calcium gold germanide Ca2AuGe6 (space group P-3m1, trigonal) by ML-DFT (r2SCAN) → ε′(633 nm) -3
intermetallic LaAu2Al (space group Pnma, orthorhombic) by ML-DFT (r2SCAN) → ε′(633 nm) -5